# Predictions of a model fitted to DFT for materials that may not exist (not simulated directly)

When double-layer NbNi2Te2 is calculated with ML-r2SCAN+rVV10 (remark: this method failed a lab check), the work of separation is 0.38 J/m².